Approximate values: calculated results with some random noise added.

If approximate hybrid DFT (HSE06) is used for S in place of As or P at the interface of In0.5Al0.5As on InP(001) (1.43×10¹⁴ per cm²), the resulting E_seg (relative to bulk In0.5Al0.5As) is -0.1 eV.
The approximate DFT (r2SCAN) number for the E_seg (relative to bulk In0.5Al0.5P) of Sn in place of Al, Ga or In at the interface of In0.5Al0.5P on In0.5Ga0.5P(001) (0.78×10¹⁴ per cm²) is about -0.09 eV.
Using approximate dielectric-dependent hybrid + spin-orbit coupling, we find that the barrier height for holes going from KNbO3 to K0.5Ag0.5NbO3 for a KNbO3/Ag0.5K0.5NbO3 heterostructure on a (001) SrTiO3 substrate is -0.43 eV.
The entry for a Mo3Ge/Cd2SeTe(110) Schottky junction (remark: this method failed its lab check) records the approximate r²SCAN with HSE06 band edges Schottky barrier height for holes as 0.9 eV.
The approximate hybrid DFT (HSE06) value of the (+1/0) level relative to the valence band maximum for a pair made of a vacancy on the oxygen sublattice and an aluminum-for-silicon substitution (V_O–Al_Si) in zircon-type ZrSiO4 is 3.89 eV.
The approximate r²SCAN+rVV10 data give the ideal work of separation (W_sep) for the monoclinic Co2Al9(101)/A15 Nb3Au(111) interface as 3.71 J m-2.
